CsTmZnSe3 (Cmcm) / ML-r²SCAN+rVV10 / formation energy from the elements: -1.66 eV atom⁻¹
ordered K0.25Li0.75AcO2 (P21/c) / ML-r²SCAN+rVV10 / formation energy from the elements: -2.99 eV atom⁻¹
KAlF4(001) (P4/mbm)/Ba4Ta2O9(0001) (P63/m) / ML-r²SCAN+rVV10 with HSE06 band edges / valence band lineup (KAlF4 measured from Ba4Ta2O9): -3.81 eV
Mn4Ru6O18S (I23) / ML-DFT (r2SCAN) / formation energy from the elements: -1.46 eV atom⁻¹
Sr3Te2Se (I4/mmm) / ML-r²SCAN+rVV10 (remark: without LO-TO splitting) / top zone-centre optical mode: 154 cm^-1
Tl4SnTe4 (Cmmm) / ML-r²SCAN+rVV10 / estimated energy band gap: 0.37 eV
a-InSnSbB (atomic ratio In:Sn:Sb:B = 39:19:19:23) / ML-r²SCAN+rVV10 (remark: a learned potential made the glass) / formation energy: 0.10 eV atom⁻¹
ThZn2 (P63/mmc) / ML-DFT-PBEsol / formation energy from the elements: -0.27 eV atom⁻¹
Ti2FePtSb2 (I-42d), point defect O_Sb, under the most favorable growth conditions for the defect / ML-r²SCAN with HSE06 band edges (remark: further charges may be stable) / ΔH_f (E_F = E_VBM + E_g/2): 5.34 eV
a-Hf11.2Ta11.2Ca10.5Zr2.1O65 / ML-r²SCAN+rVV10 (remark: a learned potential made the glass) / formation energy: -3.41 eV atom⁻¹
RbTbS2(10-11) (R-3m) with a NbN(100) (Fm-3m) overlayer / ML-r²SCAN+rVV10 with HSE06 band edges (remark: this method failed a lab check; 4f levels left out) / electron barrier height: 0.40 eV
LaYCrO6 (P1), (100) surface / ML-r²SCAN+rVV10 / ionization potential (IP): 6.83 eV